Machine-learning estimates, not calculations

At the ML-predicted HSE06 level, a single Li interstitial and one C atom in place of a host O atom side by side in monoclinic ZrO2 shows a binding energy of the neutral pair of 2.6 eV.

According to ML-HSE06, a nearest-neighbor pair of Ta replacing a Ga atom and Mg in place of one Ga atom in β-Ga2O3 has a binding energy with the Fermi level at the conduction band's bottom of 0.17 eV.